According to ML-r2SCAN, the (10-10) surface of SrLa5Sn3 [P63/mcm] has a meta-GGA (r2SCAN) adsorption energy for *F of -3.36 eV.